Surrogate-model predictions

ML-r2SCAN+rVV10 run on AuI(001) with a BaMgF₄(010) overlayer finished: work of separation = 0.2 J/m²
ML-r2SCAN+rVV10 run on CuGaS₂(110) with a hexagonal La(0001) overlayer (remark: this method failed a lab check: work of separation) finished: work of separation = 2 J/m²
ML-r2SCAN+rVV10 run on ZrSi₂(001) (C49 type) covered by Sc(0001) (remark: this method has passed no lab check, and failed one on pairs that react) finished: work of separation = 3.1 J/m²
ML-r2SCAN+rVV10 run on SrSn₂As₂(0001) with a TaIrTe₄(001) overlayer finished: work of separation = 0.4 J/m²
ML-r2SCAN+rVV10 run on Tb(0001) with an Os(0001) overlayer finished: work of separation = 4.2 J/m²
ML-r2SCAN+rVV10 run on Im-3m W(110) on Fd-3m NdPt2(110) finished: work of separation = 4.2 J/m²
ML-r2SCAN+rVV10 run on SrMoO₄(001) (scheelite type) covered by In(101) (remark: this method failed a lab check: a work of adhesion's change between two substrates) finished: work of separation = 0.4 J/m²
ML-r2SCAN+rVV10 run on ScVO₄(110) with a PbTe(100) overlayer finished: work of separation = 0.4 J/m²
ML-r2SCAN+rVV10 run on cubic GaN(110) with a TiO(001) overlayer (remark: this method failed a lab check: work of separation) finished: work of separation = 2.8 J/m²
ML-r2SCAN+rVV10 run on RuB₂(100) with a Pd(111) overlayer finished: work of separation = 4.4 J/m²
ML-r2SCAN+rVV10 run on NbIr(110) with a Pt₂Si(112) overlayer finished: work of separation = 4.1 J/m²
ML-r2SCAN+rVV10 run on InSb(100) with a HoAs(100) overlayer (remark: this method failed a lab check: work of separation) finished: work of separation = 0.7 J/m²
ML-r2SCAN+rVV10 run on Pmmn CuTe(001) on P63/mmc Ru(10-10) finished: work of separation = 2.1 J/m²
ML-r2SCAN+rVV10 run on SnSe₂(0001) with a PdGa(110) overlayer (remark: this method failed a lab check: work of separation) finished: work of separation = 1.1 J/m²
ML-r2SCAN+rVV10 run on Pm-3n Nb3Pt(110) on Fd-3m NdMg2(110) finished: work of separation = 3.3 J/m²
ML-r2SCAN+rVV10 run on Li(110) with a Nb₅Si₃(100) overlayer finished: work of separation = 2.1 J/m²